Calculated results with some random noise added

approximate HSE06 predicts that C on O's site next to N on O's site in monoclinic HfO2 [P21/c] (remark: a level of C_O–N_O may be missing) has a transition level above valence band (+2/+1) of 3.21 eV.